# Surrogate-model predictions

| Crystal | Symmetry | Method | Result |
|---|---|---|---|
| trigonal Sc3AsSe2 | P-3m1 | ML-r2SCAN | reflectance at 650 nm 18 % |
| orthorhombic HfY3C2 | Cmmm | ML-r2SCAN | cell volume per atom 21 Å^3/atom |
| monoclinic Sr3Ca3MgSi3Se13 | C2/c | ML-r2SCAN | Debye-averaged speed of sound 2.5 km s⁻¹ |
| monoclinic ErAg4Bi3O8 | Cc | ML-r2SCAN+rVV10 shifted to the HSE06 gap | refractive index at 589 nm for light polarized along c 2.4 |
| triclinic Al2H4BMg2P2O8(PO4) | P-1 | ML-HSE06 | calculated density 2.5 g cm⁻³ |
| rhombohedral SrPdAgIn | R3m | ML-r2SCAN | interband ε2 at 1.25 eV 8 |
| orthorhombic BaNb2Xe5F22 | Fmmm | ML-r2SCAN shifted to the HSE06 gap | refractive index at 589 nm for light polarized along c 1.7 |
| triclinic AuTi7(CO3)16 | P-1 | ML-r2SCAN | predicted Eg^SOC 0.7 eV |
| La4O3Cl4 | Pmm2 | ML-r2SCAN | splitting between the lowest and second-lowest conduction bands 0.2 eV |
| monoclinic TiPdO4 | C2/m | ML-r2SCAN+U+rVV10 shifted to the HSE06 gap | predicted blueshift of the absorption onset from the bandgap 0.38 eV |
| monoclinic C12H6Ga2O2Se2 | P21/c | ML-r2SCAN+rVV10 shifted to the HSE06 gap | refractive index at 589 nm 2.1 |
| tetragonal Ba2IrO5 | I4mm | ML-r2SCAN | maximum longitudinal piezoelectric coefficient e33* 0.9 C m⁻² |
| Sr2Ru2Al3 | C2/m | ML-r2SCAN | stiffness coefficient c11 93 GPa |
| cubic OsPd3 | Pm-3m | ML-r2SCAN | plasmonic quality factor −ε1/ε2 at 633 nm 0.9 |
| BaLa2In2O7 | P42/mnm | ML-r2SCAN shifted to the HSE06 gap | direct absorption edge (α = 10 μm⁻¹) 5.4 eV |
| Ca4As2Te | I-42d | ML-r2SCAN+rVV10 and r2SCAN | total intensity of the IR-active modes 2544 km/mol |